Approximate values: calculated results with some random noise added.

Estimated segregation energy per defect for Cu Σ3(111) with S_i at GB site 3 (approximate r2SCAN (Ansatz, relaxing)): 0.54 eV.
Q: What is the approximate r2SCAN (Ansatz, on a learned potential's structure, mesh ang: 45) segregation energy per defect for a Σ13(510) grain boundary in Mo with its roomy atom taken out and its tight atom taken out? A: -3.04 eV.
Property: segregation energy per defect; system: a Σ5(210) grain boundary in Mo with O in hole 1 and S in hole 2 and its roomy atom taken out, in a 2-fold cell; approximate r2SCAN (Ansatz, on a learned potential's structure, mesh ang: 32) value: -1.9 eV.
Going by approximate HSE06 (Ansatz, on a learned potential's structure, coarse mesh), the segregation energy per defect for a Σ7(123) grain boundary in Ir with Cl for its tight atom should be -2.26 eV.
The table lists the approximate r2SCAN (Ansatz, relaxing) segregation energy per defect for the Mo Σ13(320) GB with substitutional S at both the large-volume site and the small-volume site as about -2.1 eV.
Estimated segregation energy per defect for Rh Σ11(113) with B_Rh at the tight GB site (approximate r2SCAN (VASP, on a learned potential's structure, coarse mesh)): about -0.24 eV.
For the segregation energy per defect of a Σ = 5 (310) molybdenum grain boundary modeled in a 2-fold cell with oxygen segregated to the spacious substitutional site, approximate DFT-r2SCAN yields about -1.3 eV.
When a Σ3(112) boundary in molybdenum with one atom removed from the tightest site per 4-fold cell is treated with approximate r2SCAN (Ansatz, on a learned potential's structure, mesh ang: 32), the segregation energy per defect is -0.2 eV.
Estimated segregation energy per defect for a Σ3(112) GB in Mo with O segregated to the large-volume substitutional site in a 2-fold supercell (approximate r2SCAN (Ansatz, on a learned potential's structure, cutoff ev: 650, mesh ang: 48)): about -0.1 eV.
In the case of a Σ17(410) grain boundary in Cu with S in hole 1, the segregation energy per defect from approximate r2SCAN (Ansatz, relaxing) is -0.50 eV.
According to approximate r2SCAN (Ansatz, on a learned potential's structure, coarse mesh), the segregation energy per defect for a Σ7(123) grain boundary in Ir with substitutional Cl at the tight site equals about -2.10 eV.
If you need the segregation energy per defect for a Σ = 9 (221) CSL boundary in copper with the atom at the expanded site replaced by sulfur, approximate r2SCAN (VASP, on a learned potential's structure, cutoff ev: 450, mesh ang: 32) gives -0.57 eV.
For the Σ13(320) boundary of Rh with N segregated to the compact substitutional site, the segregation energy per defect at the approximate LDA (VASP, on a learned potential's structure) level of theory is about 0.5 eV.
Within the approximate r2SCAN (VASP, on a learned potential's structure, cutoff ev: 450, mesh ang: 32, semicore: True) approximation, the segregation energy per defect for a Σ9(114) coincidence-site-lattice boundary in tungsten hosting boron in interstitial cavity no. 1 takes the value about -4.3 eV.
For reference, the approximate LDA (VASP, mesh ang: 32) segregation energy per defect for a Σ27(115) Co GB with O_i in cavity 1 is about -0.1 eV.
The approximate HSE06 (Ansatz, on a learned potential's structure, mesh ang: 24) result for the segregation energy per defect of the Σ3(112) tungsten grain boundary with hydrogen in interstice 3 and silicon replacing the host atom at the tight site is about -0.28 eV.
Entry for a Σ11(113) grain boundary in Ir with substitutional S at the loose site: approximate r2SCAN (VASP, on a learned potential's structure, mesh ang: 32) segregation energy per defect = -1.5 eV.
Applied to a Σ3(111) grain boundary in Cu, second form, with C in hole 1, in a 6-fold cell, approximate LDA (Quantum ESPRESSO, on a learned potential's structure) gives the segregation energy per defect as about -0.38 eV.
